Surrogate-model predictions:

ML-r²SCAN with HSE06 band edges run on ErGa3 on 6H-SiC(000-1) (remark: this method failed a lab check; 4f levels left out) finished: electron barrier = 2.06 eV